# Predictions of a model fitted to DFT (not first-principles results)

According to ML-r²SCAN+U, rhombohedral Li2 Mn3 Ni1 O8 (space group R-3m) (at T = 300 K) has a lattice thermal conductivity without isotope scattering of 25 W/m·K.

According to ML-r2SCAN meta-GGA, triclinic B2 Eu1 Ge1 O6 (space group P1) has a κL (avg., isotopically pure, 300 K, r2SCAN-BTE) of 5 W/m·K.

According to ML-r²SCAN+U, triclinic Ni1 O6 Sc3 (space group P-1) (at T = 300 K) has a lattice thermal conductivity without isotope scattering of 9 W/m·K.

At the ML-r2SCAN meta-GGA level, trigonal Ca3 Cl6 F2 Zn1 (space group P-31m) (temperature: 300) shows a κL (avg., isotopically pure, 300 K, r2SCAN-BTE) of 1.3 W/m·K.

At the ML-r²SCAN+rVV10 level, BaCa2PbCl8 (space group P213) (at 300 K) shows a lattice thermal conductivity without isotope scattering of 0.5 W/m·K.

At the ML-r²SCAN+rVV10 level, orthorhombic Cu1 Se3 Sr1 Y1 (space group Pnma) (at T = 300 K) shows a lattice thermal conductivity without isotope scattering of 1.9 W/m·K.

According to ML-r2SCAN meta-GGA, cubic H1 K1 (space group Fm-3m) (at T = 300 K) has a lattice thermal conductivity without isotope scattering of 9 W/m·K.

At the ML-r2SCAN meta-GGA level, hexagonal Ga1 Li1 O2 (space group P63/mmc) (at T = 300 K) shows a lattice thermal conductivity without isotope scattering of 11 W/m·K.

According to ML-r2SCAN meta-GGA, monoclinic Ag1 Ga1 Ge4 Na2 (space group Cc) (temperature: 300) has a κL (avg., isotopically pure, 300 K, r2SCAN-BTE) of 0.9 W/m·K.

At the ML-r2SCAN meta-GGA level, triclinic Ag2 Ga6 La12 Se21 Te7 (space group P1) (temperature: 300) shows a κL (avg., isotopically pure, 300 K, r2SCAN-BTE) of 0.7 W/m·K.

According to ML-r²SCAN+rVV10, Cr4Se3S3 (space group Cmc21) (at 300 K) has a lattice thermal conductivity without isotope scattering of 9 W/m·K.

At the ML-r2SCAN meta-GGA level, orthorhombic Fe1 N3 Zn3 (space group Amm2) (at T = 300 K) shows a lattice thermal conductivity without isotope scattering of 8 W/m·K.